| Crystal | Space group | Case | Theory | Formation energy of a pair of neighbouring anti-site defects [eV] |
|---|---|---|---|---|
| Ru34SiO2 | P-3m1 | O and Si on each other's sites, charge: 0 | ML-r2SCAN | 3.51 |
| Ba<sub>3</sub>CaNi<sub>2</sub> | No. 72 | one barium and one calcium atom with their lattice sites swapped, charge: 0 | ML-r2SCAN | 0.27 |
| Sr<sub>5</sub>Si<sub>3</sub> | No. 140 | one strontium and one silicon atom with their lattice sites swapped, charge: 0 | ML-r2SCAN | 3.38 |
| SnCaTe<sub>2</sub> | No. 6 | one calcium and one tin atom with their lattice sites swapped, charge: 0 | ML-r²SCAN+rVV10 | -0.12 |
| CdZn<sub>3</sub>Se<sub>4</sub> | No. 31 | one cadmium and one zinc atom with their lattice sites swapped, charge: 0 | ML-r²SCAN+rVV10 | -0.02 |
| Y4Zn8Co8Si3Ni | Pmma | Y and Ni on each other's sites, charge: 0 | ML-r2SCAN | 2.78 |
| Nb<sub>4</sub>Ga<sub>2</sub>CN | No. 164 | one gallium and one nitrogen atom with their lattice sites swapped, charge: 0 | ML-r2SCAN | 3.70 |
| InCuSi | No. 229 | one copper and one silicon atom with their lattice sites swapped, charge: 0 | ML-r2SCAN | 0.59 |